Within ML-DFT (r2SCAN), Sr3La3MnAlH14 (P31) is found to have a hole mass of 9.9 m_e.
Ge2 N2 S1 (P-3m1, #164) was studied in ML-DFT (r2SCAN), where its hole mass equals 1.14 m_e.
Within ML-r2SCAN+rVV10, Gd2 H30 N2 O16 Si30 (P-1, #2) is found to have a hole mass of 4.9 m_e.
Within an ML model of a calculation of effective masses (r2SCAN on HSE06's structure, without spin-orbit coupling), Bi1 O4 Ti1 (P-1, #2) is found to have a mean hole mass of 2.88 mₑ.